Machine-learning estimates, not calculations

fluorite CaF2, Be_Ca-Li_Ca pair | ML-predicted HSE06 | binding energy (positive if they attract) (Be_Ca(+1) + Li_Ca(+1) → Be_Ca–Li_Ca(+2)): 0.67 eV
ZnSe (F-43m), Pt atom at an interstitial site [0], zinc-blende | estimated HSE06 | migration energy: 0.67 eV